Estimates for ideal, clean interfaces

ML-r2SCAN+rVV10 run on ZrMo2(110)/Te2SO7(010) (remark: this method failed a lab check: work of separation) finished: ideal work of separation = 1.49 J/m2
ML-r2SCAN+rVV10 run on P-6m2 WC(10-10) on Pm-3m PrHg(111) finished: ideal work of separation = 2.97 J/m2
ML-r2SCAN+rVV10 run on V3S(110)/MoSi2(110) finished: ideal work of separation = 3.67 J/m2
ML-r2SCAN+rVV10 run on ScPt(111)/ZrRu(111) finished: ideal work of separation = 4.72 J/m2
ML-r2SCAN+rVV10 run on Rb2TeCl6(100)/KI(100) finished: ideal work of separation = 0.16 J/m2
ML-r2SCAN+rVV10 run on PdTe2(0001)/Ba3P4(010) (remark: this method failed a lab check: work of separation) finished: ideal work of separation = 0.71 J/m2
ML-r2SCAN+rVV10 run on Ta(110)/GeSb2Te4(0001) (remark: this method failed a lab check: work of separation) finished: ideal work of separation = 2.42 J/m2
ML-r2SCAN+rVV10 run on Pm-3m NdZn(100) on P4/nmm SrTiN2(001) (remark: this method failed a lab check: work of separation) finished: ideal work of separation = 1.25 J/m2